Estimates for ideal, clean interfaces

{"formula": "Pm-3m TiTc(100) on I4/mcm Ba3TiS5(001)", "xc": "surrogate r2SCAN+rVV10", "remark": "this method failed a lab check: work of separation", "work of separation [J/m^2]": 1.37}
{"formula": "film of Au (001) on YVO4 (100)", "xc": "surrogate r2SCAN+rVV10", "remark": "this method failed a lab check: a work of adhesion's change between two substrates", "work of separation [J/m^2]": 0.63}
{"formula": "I4/m Nb5Te4(100) on Im-3m Mo(110)", "xc": "surrogate r2SCAN+rVV10", "work of separation [J/m^2]": 1.58}
{"formula": "Pm-3m LuPd(110) on I4/mcm Ni2B(101)", "xc": "surrogate r2SCAN+rVV10", "work of separation [J/m^2]": 3.95}
{"formula": "film of Ce (001) on HfSi (210)", "xc": "surrogate r2SCAN+rVV10", "remark": "this method has passed no lab check, and failed one on pairs that react", "work of separation [J/m^2]": 2.46}
{"formula": "cubic SrHg (110)/orthorhombic ZnSb (100) junction", "xc": "surrogate r2SCAN+rVV10", "remark": "this method failed a lab check: work of separation", "work of separation [J/m^2]": 1.04}
{"formula": "Fddd TiGe2(111) on Cmcm HfSi2(021)", "xc": "surrogate r2SCAN+rVV10", "work of separation [J/m^2]": 1.93}